Machine-learning estimates, not calculations

the rhombohedral barium hexafluorostannate (01-12)/cubic zirconia (110) interface was studied in ML-estimated r2SCAN+rVV10, where its interfacial work of separation equals 1.65 J/m^2.

the orthorhombic trinickel boride (010)/orthorhombic Cu3Al (001) interface was studied in ML-estimated r2SCAN+rVV10, where its interfacial work of separation equals 4.81 J/m^2.

Within ML-estimated r2SCAN+rVV10, the cubic SrPd2 (100)/titanium dioxide (100) (P42/mnm) interface (remark: this method failed a lab check: work of separation) is found to have an interfacial work of separation of 1.22 J/m^2.

Within ML-estimated r2SCAN+rVV10, the cubic lanthanum bismuthide (100)/cubic potassium fluoride (100) interface (remark: this method failed a lab check: work of separation) is found to have an interfacial work of separation of 0.37 J/m^2.

the cubic MgAu (110)/tetragonal ruthenium dioxide (101) interface was studied in ML-estimated r2SCAN+rVV10, where its interfacial work of separation equals 2.18 J/m^2.

Within ML-estimated r2SCAN+rVV10, the hexagonal cadmium (10-10)/trigonal barium magnesium niobate (10-12) interface (remark: this method failed a lab check: work of separation) is found to have an interfacial work of separation of 0.78 J/m^2.

the cubic potassium bromide (110)/monoclinic lutetium niobate (110) interface was studied in ML-estimated r2SCAN+rVV10, where its interfacial work of separation equals 0.79 J/m^2.

Within ML-estimated r2SCAN+rVV10, the orthorhombic tantalum monoboride (010)/tetragonal PZT 50/50 (100) [perovskite (110)] interface (remark: this method failed a lab check: work of separation) is found to have an interfacial work of separation of 3.1 J/m^2.

the hexagonal niobium gallium carbide (0001)/cubic aluminum (111) interface was studied in ML-estimated r2SCAN+rVV10, where its interfacial work of separation equals 3.83 J/m^2.

the tetragonal titanium aluminide (101)/hexagonal YCu5 (0001) interface was studied in ML-estimated r2SCAN+rVV10, where its interfacial work of separation equals 3.73 J/m^2.

Within ML-estimated r2SCAN+rVV10, the tungsten (110) (Im-3m)/cubic VIr3 (110) interface is found to have an interfacial work of separation of 5.83 J/m^2.

Within ML-estimated r2SCAN+rVV10, the tetragonal copper indium sulfide (101)/rhombohedral thorium(IV) nitride (0001) interface is found to have an interfacial work of separation of 1.01 J/m^2.

I4/mmm Y2BiO2(001) on P43212 Cu2S(100) was studied in ML-estimated r2SCAN+rVV10 (remark: this method failed a lab check: work of separation), where its interfacial work of separation equals 2.73 J/m^2.

Within ML-estimated r2SCAN+rVV10, the cubic indium phosphide (110)/monoclinic SrBiO3 (10-1) interface is found to have an interfacial work of separation of 1.95 J/m^2.

Within ML-estimated r2SCAN+rVV10, Pm-3m ThRh3(100) on P63mc CdS(10-10) (remark: this method failed a lab check: work of separation) is found to have an interfacial work of separation of 2.42 J/m^2.

Within ML-estimated r2SCAN+rVV10, the rhombohedral nickel carbide (01-12)/orthorhombic chromium monoboride (021) interface is found to have an interfacial work of separation of 6.16 J/m^2.

nickel monoaluminide (110) in contact with palladium silicide (0001) (Fe2P structure) was studied in ML-estimated r2SCAN+rVV10 (remark: this method has passed no lab check, and failed one on pairs that react), where its interfacial work of separation equals 2.97 J/m^2.

the cubic PdCu3 (111)/cubic YAg (110) interface was studied in ML-estimated r2SCAN+rVV10, where its interfacial work of separation equals 3.07 J/m^2.

Within ML-estimated r2SCAN+rVV10, the orthorhombic nickel monoboride (010)/cubic germanium (111) interface (remark: this method failed a lab check: work of separation) is found to have an interfacial work of separation of 1.98 J/m^2.

Within ML-estimated r2SCAN+rVV10, the hexagonal niobium diboride (10-11)/cubic sodium chloride (110) interface (remark: this method failed a lab check: work of separation) is found to have an interfacial work of separation of 0.52 J/m^2.

the tetragonal titanium hydride (101)/cubic HfIr3 (110) interface was studied in ML-estimated r2SCAN+rVV10, where its interfacial work of separation equals 4.33 J/m^2.

Within ML-estimated r2SCAN+rVV10, the cubic SrMg (100)/orthorhombic lanthanum yttrium oxide (100) interface (remark: this method failed a lab check: work of separation) is found to have an interfacial work of separation of 1.11 J/m^2.

Within ML-estimated r2SCAN+rVV10, the cubic Ta3Al2C (110)/cubic thorium (110) interface is found to have an interfacial work of separation of 3.45 J/m^2.

Pm-3m NdHg(110) on R-3c GaF3(01-12) was studied in ML-estimated r2SCAN+rVV10 (remark: this method failed a lab check: work of separation), where its interfacial work of separation equals 1.94 J/m^2.

Within ML-estimated r2SCAN+rVV10, Cmcm LaRh(010) on I41/amd Sn(110) is found to have an interfacial work of separation of 2.08 J/m^2.

Within ML-estimated r2SCAN+rVV10, P6/mmm NdGa2(10-12) on P63/mmc V2AlC(0001) is found to have an interfacial work of separation of 3.36 J/m^2.

Fm-3m PbS(100) on P-3m1 Ge2As2Te5(0001) was studied in ML-estimated r2SCAN+rVV10, where its interfacial work of separation equals 0.34 J/m^2.

Within ML-estimated r2SCAN+rVV10, the tantalum nitride (10-10) (P-6m2)/tetragonal lead titanate (210) interface (remark: this method failed a lab check: work of separation) is found to have an interfacial work of separation of 1.4 J/m^2.

Within ML-estimated r2SCAN+rVV10, P63/mmc Zr3Al3C5(0001) on P3121 IrGe4(10-11) is found to have an interfacial work of separation of 2.1 J/m^2.

R-3m PtTe(0001) on P63mc CdS(11-20) was studied in ML-estimated r2SCAN+rVV10 (remark: this method failed a lab check: work of separation), where its interfacial work of separation equals 0.31 J/m^2.

Within ML-estimated r2SCAN+rVV10, the orthorhombic BaAg2 (011)/orthorhombic Zr3AlN (001) interface is found to have an interfacial work of separation of 1.75 J/m^2.

Within ML-estimated r2SCAN+rVV10, the hexagonal titanium aluminum carbide 312 (0001)/trigonal beryllium fluoride (10-10) interface (remark: this method failed a lab check: work of separation) is found to have an interfacial work of separation of 1.71 J/m^2.